Machine-learning estimates, not calculations

Compound; Space group; Case; Functional; Remark; Result
wurtzite AlN; P63mc; Ge_Al-Fe_i complex; ML-HSE06; shallow levels aren't counted; transition level above valence band (+3/+2) 0.53 eV
CuAu-I ordered InGaAs2; -; complex of Ni replacing an In atom and Ta replacing a Ga atom, an ordered alloy; ML-HSE06; -; binding energy in the neutral charge state 0.85 eV